| Crystal | Symmetry | System | Functional | Remark | Result |
|---|---|---|---|---|---|
| Fe5Co6Ge | Immm, orthorhombic | neutral Fe monovacancy, Fe-rich | ML-r²SCAN | - | formation energy E_f 1.86 eV |
| tungsten-iridium-aluminum amorphous alloy (55 at.% W, 31 at.% Ir and 14 at.% Al) | - | - | ML-r²SCAN | a learned potential made the glass; the modulus is about 15% above a fully relaxed glass's | Young's modulus E 211 GPa |
| CuTa2O6 | P1, triclinic | O monovacancy | ML-r²SCAN with HSE06 band edges | further charges may be stable | (+1/0) donor level above the valence band 2.98 eV |
| rhombohedral indium monoselenide (0001) with a KTbS2(10-14) overlayer | - | - | ML-r²SCAN+rVV10 | this method failed a lab check | interface separation energy 0.30 J/m2 |
| amorphous As66Fe24Zn10 oxide | - | - | ML-r²SCAN | a learned potential made the glass | εs 9.5 |
| Cs4Te3Se2S | P1 | (01-1) surface | ML-r²SCAN+rVV10 | - | surface energy σ 0.27 J/m2 |
| Mg0.0625Cd0.0625Zn0.875O/In0.1875Al0.375Ga0.4375N heterojunction on a (0001) Al0.75Ga0.25N substrate | - | - | ML-HSE06 + spin-orbit coupling | this method failed a lab check | valence band step from In0.1875Al0.375Ga0.4375N to Mg0.0625Cd0.0625Zn0.875O 0.15 eV |
| Sn3WCN3 | I4/mmm, tetragonal | - | ML-r²SCAN | - | bulk modulus B0 117 GPa |